ML-DFT-HSE06 gives AgSnBiS4 [Imma] an optical polarizability of 28.5 Å³ per formula unit.

ML-r²SCAN+U and HSE06 gives AlCr(BO3)2 [R-3] an optical polarizability of 9.1 Å³ per formula unit.

ML-DFT-HSE06 gives Tb3Eu3BrO8F [C2/m] an optical polarizability of 28.7 Å³ per formula unit.

ML-r²SCAN+U and HSE06 gives Mn3Fe4P6O24 [P-1] an optical polarizability of 44.5 Å³ per formula unit.

ML-DFT-HSE06 predicts that Sr(HF2)2 [Fddd] has an optical polarizability of 4.94 Å³ per formula unit.

ML-r²SCAN and HSE06 gives GdYHg2S4 [P4122] an optical polarizability of 30.7 Å³ per formula unit.

ML-DFT-HSE06 gives SrRuF6 [R-3m] an optical polarizability of 8.5 Å³ per formula unit.

ML-DFT-r2SCAN gives KAlSi3O8 [P-1] an optical polarizability of 13.3 Å³ per formula unit.

ML-DFT-HSE06 predicts that Cs3Ca2Cl7 [I4/mmm] has an optical polarizability of 32.1 Å³ per formula unit.

ML-DFT-HSE06 predicts that MnTaO4 [Imma] has an optical polarizability of 9.3 Å³ per formula unit.

ML-r²SCAN and r²SCAN+rVV10 gives TlAsO3 [R-3] an optical polarizability of 9.5 Å³ per formula unit.

ML-r²SCAN+U and HSE06 predicts that MgW2O5 [Cmcm] has an optical polarizability of 13.6 Å³ per formula unit.

ML-DFT-HSE06 predicts that RaSbF7 [P-1] has an optical polarizability of 9.4 Å³ per formula unit.

ML-r²SCAN and r²SCAN+rVV10 predicts that BaAuH [P4/nmm] has an optical polarizability of 12.2 Å³ per formula unit.

ML-DFT-HSE06 predicts that Li5Y2Al3O10 [Pna21] has an optical polarizability of 19.8 Å³ per formula unit.

ML-DFT-HSE06 predicts that Mg2ZnWN4 [I-42m] has an optical polarizability of 14.0 Å³ per formula unit.

ML-DFT-HSE06 gives NiV2O6·4H2O [C2/c] an optical polarizability of 19.0 Å³ per formula unit.

ML-DFT-HSE06 gives Ca3W2O9 [R-3m] an optical polarizability of 20.9 Å³ per formula unit.

ML-DFT-HSE06 gives Hf8Cu3NiO20 [Aem2] an optical polarizability of 46.2 Å³ per formula unit.

ML-r²SCAN+U and HSE06 gives Sr2Be3CuO8 [C2/c] an optical polarizability of 19.1 Å³ per formula unit.

ML-DFT-HSE06 gives LaGaSe3 [C2/m] an optical polarizability of 21.1 Å³ per formula unit.

ML-DFT-r2SCAN gives Ge(CO3)2 [P21/c] an optical polarizability of 8.8 Å³ per formula unit.

ML-DFT-HSE06 gives Cs3Hf3AsH4N2O10 [P21/c] an optical polarizability of 33.2 Å³ per formula unit.

ML-DFT-r2SCAN predicts that Tm(OH)3 [P63/m] has an optical polarizability of 5.78 Å³ per formula unit.

ML-DFT-HSE06 gives LaNdGa2NO8 [Cm] an optical polarizability of 18.5 Å³ per formula unit.

ML-r²SCAN+U and HSE06 predicts that Sn2TaNiO6 [I4/m] has an optical polarizability of 19.8 Å³ per formula unit.

ML-DFT-r2SCAN predicts that AgAlGe3O8 [P-1] has an optical polarizability of 17.1 Å³ per formula unit.

ML-DFT-HSE06 predicts that WP2Se7 [P21] has an optical polarizability of 46.8 Å³ per formula unit.

ML-DFT-HSE06 predicts that SrBi6O4(PO4)4 [P-1] has an optical polarizability of 51.0 Å³ per formula unit.

ML-DFT-HSE06 predicts that Cs3Se2Cl9 [P2/c] has an optical polarizability of 47.4 Å³ per formula unit.

ML-DFT-r2SCAN predicts that BaYb2O4 [Fd-3m] has an optical polarizability of 13.1 Å³ per formula unit.

ML-DFT-HSE06 gives Sr4SnS5 [I4] an optical polarizability of 38.8 Å³ per formula unit.